Machine-learned estimates follow: all values approximate what the named method would give, and none is a calculation or measurement. Some random noise has been added.

Our ML-estimated r2SCAN+rVV10 estimate of the work of separation for the Ga(010)/CaTiO3(001) (orthorhombic perovskite structure) interface with O at 2.4 atoms per nm² (remark: this method failed a lab check: a work of adhesion's change between two substrates) is about 1.0 J/m².
As for a layer of Mo(110) on a substrate of quartz-type SiO2(0001) with 3.6e14 Ti atoms per square centimetre sandwiched between them (remark: not checked against measurements), the relaxed work of adhesion with ML-estimated r2SCAN comes out at about 0.5 J/m2.
The relaxed work of separation (cost per unit area of detaching the film, with the impurity on the more favourable face) that ML-estimated r2SCAN assigns to the Cu(111)/B-ended ZrB2(0001) (aluminium diboride structure) interface after the addition of 6.6e14 Ti atoms per square centimetre (remark: not checked against measurements) is 3.17 J/m2.
For TeO2(101) (paratellurite structure) coated with V(110), with a sheet density of 7.0e14 B atoms per cm² at the boundary (remark: this method failed a lab check: a work of adhesion's change between two substrates), ML-estimated r2SCAN+rVV10 gives the relaxed work of adhesion as 2.83 J/m2.
The relaxed work of adhesion for Mo(110) bonded to rock salt-type NaCl(110) with 4.6e14 C atoms per square centimetre in between (remark: this method failed a lab check: a work of adhesion's change between two substrates), according to ML-estimated r2SCAN+rVV10, is 0.48 J/m2.
Property: relaxed work of adhesion; system: the Ir(111)/Ru-ended caesium chloride-type RuSi(111) interface with F at 2.3 atoms per nm² (remark: not checked against measurements); ML-estimated r2SCAN value: 2.2 J/m².
